{"formula": "crystalline Ir3Ni/a-HfO2", "xc": "ML-r2SCAN", "remark": "a learned potential made the glass", "unrelaxed work of separation [J m-2]": 1.44}
{"formula": "amorphous Ge25Ga31Se44", "xc": "ML-r2SCAN+D3", "remark": "a learned potential made the glass", "estimated gap without tail states [eV]": 1.66}
{"formula": "a-Ti0.64Zr0.23Sr0.13", "xc": "ML-r2SCAN", "remark": "a learned potential made the glass", "mass density (ρ) [g/cc]": 4.66}
{"formula": "Ta4ZnIn2Sn8Pd5Pt10", "sg": "I4/mmm, no. 139", "xc": "ML-r2SCAN", "estimated energy band gap [eV]": 0.00}
{"formula": "LaGa3Cu6Ni16 intermetallic", "sg": "P4/nmm, no. 129", "xc": "ML-r2SCAN", "unscreened plasma frequency [eV]": 3.09}
{"formula": "Cu32Ge4SbAs7", "sg": "R-3m, no. 166", "xc": "ML-r2SCAN", "elastic shear modulus [GPa]": 34.4}
{"formula": "calcium manganese phosphide Ca2MnP2", "sg": "Ibam, no. 72", "case": "(1 0 1) surface plane", "xc": "ML-r2SCAN+rVV10", "γ_surf [J m-2]": 1.00}
{"formula": "LaSc2Co9 intermetallic", "sg": "R-3m, no. 166", "xc": "ML-r2SCAN", "unscreened plasma frequency [eV]": 3.03}